Estimates for ideal, clean interfaces

Pm-3n Nb3Au(111) on Fm-3m Cu(110) by surrogate r²SCAN+rVV10 → W$_{sep}$ 4.08 J/m^2
orthorhombic Ag$_3$Sn(100)/spinel zinc rhodium oxide (111) junction by surrogate r²SCAN+rVV10 (remark: this method failed a lab check: work of separation) → W$_{sep}$ 1.8 J/m^2
hexagonal niobium nitride (10$\bar{1}$0)/hexagonal thulium(10$\bar{1}$0) junction by surrogate r²SCAN+rVV10 → W$_{sep}$ 3.54 J/m^2
tetragonal magnesium hydride (100)/trigonal tellurium(10$\bar{1}$0) junction by surrogate r²SCAN+rVV10 → W$_{sep}$ 0.28 J/m^2
cubic Pd$_{13}$Te$_3$(111)/face-centered cubic gold(111) junction by surrogate r²SCAN+rVV10 → W$_{sep}$ 2.5 J/m^2
tetragonal Sr$_3$Ti$_2$O$_7$(001)/cubic silver bromide (110) junction by surrogate r²SCAN+rVV10 → W$_{sep}$ 0.82 J/m^2
cubic aluminum phosphide (110)/tetragonal copper aluminum disulfide (101) junction by surrogate r²SCAN+rVV10 → W$_{sep}$ 0.73 J/m^2
hexagonal hafnium diboride (0001)/rhombohedral Bi$_2$Te$_2$S(0001) junction by surrogate r²SCAN+rVV10 (remark: this method failed a lab check: work of separation) → W$_{sep}$ 2.19 J/m^2